Calculated results with some random noise added

Compound  Case  Functional  Binding energy, neutral complex from neutral partners [eV]
monoclinic HfO2  Ti_Hf-H_i pair  approximate HSE06  2.69